Estimated by a model fitted to DFT

| Crystal | System | Functional | Association energy for neutral pair from neutral constituents (> 0 is attractive) [eV] |
|---|---|---|---|
| ZB GaAs | complex formed by a Te dopant on an As site and a Hf dopant on a Ga site | estimated HSE06 | -0.08 |
| 4H-SiC | complex formed by a Sb dopant on a Si site and a Cl dopant on a C site | estimated HSE06 | 1.42 |